Values estimated by a neural network for real and hypothetical materials (not calculations).

Ti8Al2C3N3 [P-3m1] by ML-r²SCAN → stiffness matrix element C13 98 GPa